{"formula": "beta-tungsten", "case": "dilute Sr solute", "xc": "ML-DFT (r2SCAN)", "enthalpy of dissolution of the solute from its elemental form [eV]": 6.52}
{"formula": "cubic ordered Na0.75Li0.25BeSb", "sg": "No. 216", "xc": "ML-DFT (r2SCAN)", "shear modulus μ [GPa]": 32.4}
{"formula": "non-crystalline Al2O3-B2O3-TiO2 (molar ratio 56.1:19.3:24.6)", "xc": "ML-r2SCAN+rVV10", "remark": "a learned potential made the glass", "material density [g/cc]": 3.06}
{"formula": "bilayer of BaSbTe2F", "xc": "ML-r2SCAN+rVV10", "remark": "this method failed a lab check", "W_sep [J/m2]": 0.322}
{"formula": "non-crystalline HfO2-SiO2-La2O3 (molar ratio 74.5:23.5:2)", "xc": "ML-r2SCAN+rVV10", "remark": "a learned potential made the glass", "Young's modulus E [GPa]": 122}
{"formula": "monoclinic H3IrN3O2F", "sg": "No. 9", "xc": "ML-hybrid DFT (HSE06)", "predicted bandgap energy [eV]": 2.94}
{"formula": "Si2InMo3O8", "sg": "R-3m", "xc": "ML-r2SCAN, with HSE06's ε∞", "static dielectric constant ε_0": 11.1}
{"formula": "Zr2SiO6", "sg": "P21", "case": "at 300 K", "xc": "ML-DFT (r2SCAN)", "isotopically pure κ_ph [W/(m·K)]": 4.8}
{"formula": "Zn2CdHgS4", "sg": "I-42d", "xc": "ML-r2SCANh", "remark": "without LO-TO splitting", "ω_max(Γ) [cm^-1]": 323}
{"formula": "MoPt2Cu", "sg": "P4/mmm", "xc": "ML-DFT (r2SCAN)", "unscreened plasma frequency [eV]": 5.96}
{"formula": "cubic Al6Ca4Se13", "sg": "No. 217", "xc": "ML-DFT (PBEsol)", "bulk elastic modulus [GPa]": 35.9}
{"formula": "cubic La12GeAs3O4", "sg": "No. 204", "case": "neutral missing O atom (VO), O-rich regime", "xc": "ML-DFT (r2SCAN)", "formation enthalpy [eV]": 6.43}
{"formula": "Sb2S3(101)/BiS2(10-1) heterostructure", "xc": "ML-r2SCAN+rVV10 with HSE06 band edges", "valence band offset ΔE_v (positive if lower in BiS2) [eV]": -0.33}
{"formula": "amorphous SiO2/HfO2 with an oxide layer of 75% Li and 25% Eu", "xc": "ML-DFT (r2SCAN)", "remark": "a learned potential made the glass; this method failed a lab check; the HfO2 is largely crystalline", "change in threshold voltage [V]": -0.770}
{"formula": "Tc2OTe2", "sg": "P-1", "xc": "ML-r2SCAN+D4", "bulk elastic modulus [GPa]": 41.7}
{"formula": "ZrN(100)/MoTe2 monolayer contact", "xc": "ML-r2SCAN+rVV10 with HSE06 band edges", "remark": "this method failed a lab check", "E_c − E_F at the interface [eV]": 0.40}
{"formula": "non-crystalline Al0.62Si0.23B0.15O1.08N0.36", "xc": "ML-r2SCAN+rVV10", "remark": "a learned potential made the glass", "formation energy relative to the pure elements [eV per atom]": -2.53}
{"formula": "a-SiO2/(La,Tl)O_x/a-HfO2 (La:Tl = 50:50 in the interlayer)", "xc": "ML-DFT (r2SCAN)", "remark": "a learned potential made the glass; this method failed a lab check; the HfO2 is largely crystalline", "change in threshold voltage [V]": -0.916}
{"formula": "Si0.09375Ge0.90625/Al0.8125Ga0.1875As on Si(001)", "xc": "ML-HSE06+SOC", "remark": "this method failed a lab check", "conduction band offset ΔE_c (positive if lower in Si0.09375Ge0.90625) [eV]": -0.13}
{"formula": "orthorhombic Sc6Sr2BaSi6Sb6S3", "sg": "No. 71", "xc": "ML-DFT (PBEsol)", "formation enthalpy [eV per atom]": -1.01}
{"formula": "tetragonal Ta4ZrYC2N2", "sg": "No. 123", "xc": "ML-DFT (r2SCAN)", "shear modulus μ [GPa]": 148}
{"formula": "monoclinic Zr2P4O11F6", "sg": "No. 12", "xc": "ML-r2SCAN+rVV10", "hole effective mass m_p* [m0]": 6.8}
{"formula": "a-Sn62B27Mo11", "xc": "ML-DFT (r2SCAN)", "remark": "a learned potential made the glass", "material density [g/cc]": 6.45}
{"formula": "MgTe/Hg0.125Zn0.375Mg0.5S0.125Te0.875 on CdTe(001)", "xc": "ML-HSE06+SOC", "remark": "this method failed a lab check", "conduction band offset ΔE_c (positive if lower in MgTe) [eV]": -0.77}
{"formula": "crystalline Ru3Ag gate electrode on Al2O3", "xc": "ML-DFT (r2SCAN)", "remark": "a learned potential made the glass", "unrelaxed interfacial separation energy per unit area [J/m2]": 1.15}
{"formula": "LaSc0.75Y0.25O3/LaAl0.25Sc0.75O3 heterostructure on PbSnO3(001)", "xc": "an ML model of a dielectric-dependent hybrid+SOC", "remark": "this method failed a lab check", "valence band offset ΔE_v (positive if lower in LaAl0.25Sc0.75O3) [eV]": -0.06}
{"formula": "tetragonal Sc5AgS8", "sg": "No. 111", "case": "S-on-Sc antisite (SSc), at the chemical potential limit most favorable to the defect", "xc": "ML-r2SCAN+rVV10 with HSE06 band edges", "remark": "further charges may be stable", "E_form (E_F at midgap) [eV]": 1.65}
{"formula": "AlGaAs (Al fraction 0.1875)/InAlAs (In fraction 0.5) heterostructure on InP(001)", "xc": "ML-HSE06+SOC", "remark": "this method failed a lab check", "valence band offset ΔE_v (positive if lower in In0.5Al0.5As) [eV]": 0.35}
{"formula": "trigonal Bi6BaSi3B6O24F2", "sg": "No. 156", "xc": "ML-r2SCAN, without spin-orbit coupling, over all directions", "average electron effective mass [m0]": 0.92}
{"formula": "La", "sg": "P63/mmc", "case": "dilute Co solute", "xc": "ML-DFT (r2SCAN)", "enthalpy of dissolution of the solute from its elemental form [eV]": 0.82}
{"formula": "interface between Pt3Zn and diamond(111)", "xc": "ML-r2SCAN with HSE06 band edges", "remark": "this method failed a lab check", "E_c − E_F at the interface [eV]": 4.36}
{"formula": "interface between NbCr2 and Ge(100)", "xc": "ML-DFT (r2SCAN)", "interfacial energy per unit area (γ_int) [J/m2]": 0.70}